# Neural-network predictions (not calculations)

orthorhombic Ge2H17C12N23 (Pna21, #33) | ML-r²SCAN+rVV10 | bulk modulus 14.2 GPa
tetragonal Ta4Nb4Ru (I4/mmm, #139) | ML-r2SCAN | bulk modulus 204 GPa
Si2P2H7 (P1) | ML-r2SCAN | bulk modulus 8.0 GPa
rhombohedral Ni6Mo2Sb2O17 (R32, #155) | ML-r²SCAN+U | bulk modulus 92 GPa
monoclinic K2CaSnO4 (P2/c, #13) | ML-r²SCAN+rVV10 | bulk modulus 94 GPa
Ba5Pt2In (Immm) | ML-r2SCAN | bulk modulus 23.0 GPa
Li2La3SbPd4 (Fmm2) | ML-r2SCAN | bulk modulus 69 GPa
tetragonal Zr8Pd3Ga (P4/mmm, #123) | ML-r2SCAN | bulk modulus 123 GPa
K2HfSnS4 (P2/m) | ML-r²SCAN+rVV10 | bulk modulus 48.7 GPa
MgNb6InC2 (Immm) | ML-r2SCAN | bulk modulus 166 GPa
La2ScHfAs4 (P2/m) | ML-r2SCAN | bulk modulus 89 GPa
trigonal ScTa2C3 (P-3m1, #164) | ML-r2SCAN | bulk modulus 276 GPa
orthorhombic NiIrBiC6 (Cmmm, #65) | ML-r²SCAN+U | bulk modulus 108 GPa
La3Sc5O12 (Ia-3d) | ML-r2SCAN | bulk modulus 135 GPa
cubic ErAu2In (Fm-3m, #225) | ML-r2SCAN | bulk modulus 107 GPa
NiPt3Cu2 (P4/mnc) | ML-r2SCAN | bulk modulus 221 GPa
triclinic Tl3Re3Si4Mo5O35 (P-1, #2) | ML-r²SCAN+U | bulk modulus 28.4 GPa
cubic YSe (Fm-3m, #225) | ML-r2SCAN | bulk modulus 85 GPa
triclinic Ba3NbO6 (P1, #1) | ML-r²SCAN+rVV10 | bulk modulus 84 GPa
monoclinic La2In4Cu5Ni7 (Cm, #8) | ML-r2SCAN | bulk modulus 114 GPa
monoclinic Mo4As3Mg17 (C2, #5) | ML-PBEsol | bulk modulus 65 GPa
orthorhombic H2PdAu (Immm, #71) | ML-r²SCAN+rVV10 | bulk modulus 113 GPa
cubic Ti3CrO (Pm-3m, #221) | ML-r2SCAN | bulk modulus 151 GPa
orthorhombic Sr2Fe(SO3)3 (Pmc21, #26) | ML-r²SCAN+U | bulk modulus 54 GPa